Estimates for ideal, clean interfaces

| formula | theory | remark | work of separation [J/m²] |
|---|---|---|---|
| hexagonal Pt2B(10-10)/cubic PbS(100) junction | ML-predicted r²SCAN+rVV10 | this method failed a lab check: work of separation | 1.2 |
| Pm-3m YbIn(110) on I-42d CuGaS2(101) | ML-predicted r²SCAN+rVV10 | this method failed a lab check: work of separation | 1.6 |
| orthorhombic ZrGe2(001)/tetragonal Si3Ge(112) [diamond structure (110)] junction | ML-predicted r²SCAN+rVV10 | this method failed a lab check: work of separation | 1.8 |
| tetragonal Ta2Ni(101)/double perovskite Ca3WO6(10-1) junction | ML-predicted r²SCAN+rVV10 | this method failed a lab check: work of separation | 2.2 |